# Machine-learning estimates for real and hypothetical materials

With ML-DFT-HSE06, we obtain for K2Ra2BaO4 in C2/m a predicted band gap of 2.43 eV.
Calculations on Ni2N in P-31m with ML-DFT-r2SCAN (remark: without LO-TO splitting) yield a top optical phonon of 642 cm⁻¹.
With ML-DFT-r2SCAN, we obtain for Nb3Ru/amorphous ZrO2 (remark: a learned potential made the glass) a unrelaxed work of separation of 3.29 J/m².
Calculations on Sc4Te5S in C2/m with ML-r²SCAN+rVV10 yield a predicted band gap of 0.00 eV.
Calculations on amorphous Sn–B–Ga–Si–O (20 at.% Sn, 9.7 at.% B, 5 at.% Ga, 1.1 at.% Si and 64.2 at.% O) with ML-r²SCAN+rVV10 (remark: a learned potential made the glass) yield a formation energy of -1.96 eV/atom.
Calculations on Be(0001) on V-ended V3Si(001) (A15 structure) with ML-r²SCAN+rVV10 (remark: this method failed a lab check) yield a work of separation of 3.66 J/m².
With ML-r²SCAN+rVV10, we obtain for CrCoRuAl in F-43m a shear modulus of 123 GPa.
Calculations on HfMo/amorphous SiO2 with ML-DFT-r2SCAN (remark: a learned potential made the glass) yield a unrelaxed work of separation of 2.90 J/m².
Calculations on K3PO4·7H2O in P2_1 with ML-DFT-r2SCAN yield a shear modulus of 11.6 GPa.
Calculations on K3Rb6Co2Ni4Cl24 in C2/m with ML-DFT-HSE06 yield a predicted band gap of 0.24 eV.
Calculations on amorphous Al–Y–O (35.6 at.% Al, 4.4 at.% Y and 60 at.% O) with ML-r²SCAN+rVV10 (remark: a learned potential made the glass) yield a density of 3.43 g/cm³.
Calculations on a (100)-oriented surface of Na3BiSe3 in P2_13 with ML-DFT-r2SCAN yield a surface energy of 0.28 J/m².
With ML-DFT-r2SCAN, we obtain for a (010)-oriented surface of C2H4K2N8O2 in P2_1/c (from the bulk band edges) an ionization potential of 5.68 eV.
With ML-DD-r²SCANH with spin-orbit coupling, we obtain for Ca6Be6Zn3Sb2P8 in P4/n a predicted band gap of 0.91 eV.
Calculations on Ga2Sn3O9 in P-1 with ML-DFT-HSE06 yield a predicted band gap of 3.16 eV.
Calculations on ZrAl2Ge2 in I4/mmm with ML-DFT-r2SCAN yield a shear modulus of 29.1 GPa.
Calculations on Ir in Ni at 700 K with ML-DFT-r2SCAN yield a free energy of segregation to grain boundaries of -0.21 eV.
With ML-DFT-r2SCAN, we obtain for BaCo2Ge2O8 in C2/c a static permittivity of 11.1.
Calculations on a (11-1)-oriented surface of NaRu2Si2 in P2_1/m with ML-DFT-r2SCAN yield a surface energy of 1.30 J/m².
Calculations on a neutral Si vacancy in SiB4O8 in C2 (Si-rich) with ML-DFT-r2SCAN yield a defect formation energy of 13.86 eV.
Calculations on a (0001)-oriented surface of N in R-3m with ML-r²SCAN+rVV10 yield a surface energy of 0.05 J/m².
Calculations on amorphous Si59Ta28Ti13 oxide with ML-DFT-r2SCAN (remark: a learned potential made the glass) yield a formation energy of -2.94 eV/atom.
Calculations on CaFe3Co4O12 in Pm (temperature: 300 K) with ML-r²SCAN+U yield an isotopically pure lattice thermal conductivity of 14.0 W/(m K).
With ML-DFT-r2SCAN, we obtain for Na3La2BiO6 in Fddd (remark: without LO-TO splitting) a top optical phonon of 486 cm⁻¹.
With ML-DFT-r2SCAN, we obtain for Ho2Pd2In in P4/mbm a bulk modulus of 96 GPa.
Calculations on a (001)-oriented surface of YSc2Au6 in C2/m with ML-DFT-r2SCAN yield a work function of 4.28 eV.
Calculations on AgSn7Sb4 in F-43m with ML-r²SCAN+rVV10 yield a predicted band gap of 0.00 eV.
With ML-r²SCAN+rVV10 with HSE06 band edges, we obtain for monolayer BiOCl on Tl(0001) (remark: this method failed a lab check) an electron barrier of -0.42 eV.
Calculations on melilite-type Ba2MgGe2O7 with ML-DFT-HSE06 yield an electronic permittivity of 2.88.
Calculations on the GaAs1−xSbx (x = 0.5625)/CdSe heterojunction, coherently strained to (001)-oriented In0.5Ga0.5As with ML-HSE06 with spin–orbit coupling (remark: this method failed a lab check) yield an electron barrier from the first layer into the second of -0.58 eV.
With ML-DFT-r2SCAN, we obtain for a-SiO2/a-HfO2 (oxide layer: 75% Tc + 25% B) (remark: a learned potential made the glass; this method failed a lab check; the HfO2 is largely crystalline) a threshold shift of -0.219 V.
With ML-r²SCAN+rVV10 with HSE06 band edges, we obtain for a film of ZrSi2 (001) [Cmcm] on AgCoO2 (0001) [P6_3/mmc] (remark: this method failed a lab check) an electron barrier of 1.49 eV.